Fm-3m Co2MnSi(110) on P42/mnm SnO2(101) by ML-r²SCAN+rVV10 (remark: this method failed a lab check) -> ideal work of separation (W<sub>sep</sub>) 2.40 J m-2
AgSn<sub>2</sub>Sb<sub>3</sub> (#9), (100)-oriented surface by ML-r2SCAN -> surface energy σ 0.43 J m-2
amorphous Si<sub>14</sub>Sb<sub>39</sub>Te<sub>47</sub> by ML-HSE06 (remark: a learned potential made the glass) -> estimated bandgap without tail states 1.33 eV
In0.9375Al0.0625As0.125P0.875/In0.1875Al0.8125As0.1875Sb0.8125 on In0.625Al0.375As(001) by ML-HSE06 + SOC (remark: this method failed a lab check) -> valence-band offset (first layer minus the second layer) -0.77 eV
Mg2Cu3Zn (R-3m), (10-11) surface by ML-r2SCAN -> r²SCAN adsorption energy of H -0.32 eV
Sc<sub>3</sub>AsSe<sub>6</sub> (#2), (010)-oriented surface by ML-r²SCAN+rVV10 -> ionization energy 5.76 eV
β-(In<sub>0.125</sub>Ga<sub>0.875</sub>)<sub>2</sub>O<sub>3</sub>/β-(Al<sub>0.75</sub>In<sub>0.25</sub>)<sub>2</sub>O<sub>3</sub> heterostructure on β-Al<sub>0.5</sub>Ga<sub>1.5</sub>O<sub>3</sub>(001) by an ML model of a dielectric-dependent hybrid + SOC (remark: this method failed a lab check) -> conduction-band offset (second layer minus the first layer) 0.96 eV
amorphous Ge75Se25 by ML-HSE06 (remark: a learned potential made the glass) -> estimated bandgap without tail states 1.52 eV
Y2InSiGe10 (P-4m2) by ML-r2SCAN -> ρ(300 K) 53 μΩ cm
Cs<sub>3</sub>RbGdIn<sub>3</sub>O<sub>8</sub> (#166) by ML-r2SCAN -> low-frequency dielectric constant 13.7
niobium disulfide/zirconium disulfide monolayer junction by ML-r²SCAN+rVV10 with HSE06 band edges (remark: this method failed a lab check) -> Schottky barrier to the conduction band 1.13 eV
TlPbNpBr6 (P-31c) by ML-r²SCAN+U+rVV10 -> ΔH<sub>f</sub> -1.39 eV atom⁻¹